Learned estimates of DFT results for materials that may not exist (not first-principles results):

Ca3Ti2VN6 [P2_1/m, #11], (100) face
functional: ML-r2SCAN meta-GGA
E_surf: 1.0 J/m^2

bradleyite (Na3Mg(CO3)(PO4))
functional: ML-r2SCAN meta-GGA
effective mass of a hole (m*h): 14 m₀

double-layer ThReO4
functional: ML-r2SCAN+rVV10
remark: this method failed a lab check
W_sep: 0.45 J/m^2

C12H15BrF2O2S [P-1, #2]
functional: ML-r2SCAN+rVV10
effective mass of a hole (m*h): 12 m₀

(SnO2)0.927(In2O3)0.042(ZnO)0.031 glass
functional: ML-r2SCAN with HSE06's shift
remark: a learned potential made the glass; this method failed a lab check
estimated E_Tauc: 2.1 eV

Si0.4B0.39Zr0.21O0.902N0.602 glass
functional: ML-r2SCAN+rVV10
remark: a learned potential made the glass
density ρ: 3.1 g/cm³

TiFeNb [Cmmm]
functional: ML-r2SCAN meta-GGA
plasma frequency ωp: 4.3 eV

GaAs covered by a-Ti0.8Si0.2O2
functional: ML-r2SCAN with hybrid band edges
remark: a learned potential made the glass; this method failed a lab check
conduction-edge offset (insulator minus the semiconductor): 0.9 eV

LaGdY4Tl6Se12 [C2/m, #12], (20-1) face
functional: ML-r2SCAN+rVV10
E_surf: 0.4 J/m^2

P21/m ZrSe3(101) on Fd-3m MgAl2O4(110)
functional: ML-r2SCAN+rVV10 with HSE06 band edges
valence band offset ΔEv (positive if lower in the substrate): 3.0 eV

SrCuHf [P4_2/mmc, #131]
functional: ML-r2SCAN meta-GGA
plasma frequency ωp: 3.1 eV

Sr3Ca2Mg5In3Rh2 [P-6m2, #187], (11-20) face
functional: ML-r2SCAN meta-GGA
E_surf: 0.7 J/m^2

film of Ni4B3 on c-BN (001)
functional: ML-r2SCAN with HSE06 band edges
remark: this method failed a lab check
electron injection barrier: 3.1 eV

P21/m Bi2In4S9(100) on R-3 Y6WO12(11-20)
functional: ML-r2SCAN+rVV10 with HSE06 band edges
valence band offset ΔEv (positive if lower in the substrate): -0.1 eV

Ge8O15 [P1, #1]
functional: ML-HSE06 hybrid DFT
estimated electronic band gap: 3.9 eV

TlZnAlO4 [C2/m, #12]
functional: ML-r2SCAN meta-GGA
K0: 149 GPa

GaN covered by a-Ti0.6Ca0.4O1.6
functional: ML-r2SCAN with hybrid band edges
remark: a learned potential made the glass; this method failed a lab check
conduction-edge offset (insulator minus the semiconductor): 1.2 eV

Sc3Ti2Co40Cu15Ge20 [Pmn2_1, #31]
functional: ML-r2SCAN meta-GGA
plasma frequency ωp: 1.9 eV

HfS2 monolayer on a Bi (0001) electrode
functional: ML-r2SCAN+rVV10 with HSE06 band edges
remark: this method failed a lab check
electron injection barrier: 0.2 eV

CuGaTeS [Cc, #9], point defect Cr_Cu, in the growth that favours it most
functional: ML-r2SCAN with HSE06 band edges
remark: further charges may be stable
defect formation energy E^f for a mid-gap Fermi level: 1.3 eV

LiLuNiSn [F-43m, #216]
functional: ML-r2SCAN meta-GGA
ε∞: 22

Sr5InCuP12 [P1, #1]
functional: ML-r2SCAN meta-GGA
static k value: 16

W61Si39 glass (at.%)
functional: ML-r2SCAN with HSE06's shift
remark: a learned potential made the glass; this method failed a lab check
estimated E_Tauc: 2.9 eV

Ge48Te26Se26 glass (at.%)
functional: ML-r2SCAN+rVV10
remark: a learned potential made the glass
density ρ: 5.2 g/cm³

MoNiPt2 [Cmmm]
functional: ML-r2SCAN meta-GGA
plasma frequency ωp: 5.9 eV

Sc2Zn3In [Fmmm, #69], (013) face
functional: ML-r2SCAN meta-GGA
work function Φ: 3.9 eV

Li12Cr5Sb3O20 [C2, #5]
functional: ML-r2SCAN+U
remark: without LO-TO splitting
highest optical phonon frequency at Γ: 706 cm^-1

GaN covered by a-Pr0.9Si0.1O1.55
functional: ML-r2SCAN with hybrid band edges
remark: a learned potential made the glass; this method failed a lab check; 4f levels left out
conduction-edge offset (insulator minus the semiconductor): 1.8 eV

PtCoO2 (0001) deposited on BaZnOS (010)
functional: ML-r2SCAN+rVV10 with HSE06 band edges
remark: this method failed a lab check
electron injection barrier: 1.3 eV

La2RhAg [P2_1/m, #11]
functional: ML-DFT (PBEsol)
elastic shear modulus: 16 GPa

Ba5Ti2N6 [P-1, #2]
functional: ML-HSE06 hybrid DFT
estimated electronic band gap: 2.4 eV

holmium oxysulfide [F-43m, #216]
functional: ML-r2SCAN meta-GGA
remark: 4f levels left out
estimated electronic band gap: 3.5 eV